Estimates, from a fitted model

Columns: ML-estimated C11 [GPa]; ML-estimated bulk modulus [gigapascals]; ML-estimated volume per atom [Å^3]; ML-estimated Debye temperature [K]
SrNi<sub>3</sub>Ti<sub>4</sub>O<sub>12</sub> (strontium nickel titanium oxide): 341 200 10.3 629
SrY2PtO5: 227 155 13.4 389
Ca14Tm3Au6: 53 35.2 31 173
C<sub>0.94</sub>B<sub>0.06</sub>: 717 269 7.1 1468
Ag1 C2 Nb1 Sn1 W2: 302 183 14.4 295
Ru(WO4)2: 240 113 13.9 349
CsI<sub>4</sub> (cesium iodide): 12.4 7.3 47 89.8
Er1 Rh4 Sb12: 172 98 24 253